{"compound": "AuSbS", "space_group": "P213", "system": "Au and Sb on each other's sites, charge: 0", "method": "ML-r²SCAN", "energy to exchange two nearby atoms [eV]": 1.4}
{"compound": "HfAu", "space_group": "Cmcm", "system": "Au–Hf antisite pair, charge: 0", "method": "ML-r²SCAN", "energy to exchange two nearby atoms [eV]": 2.4}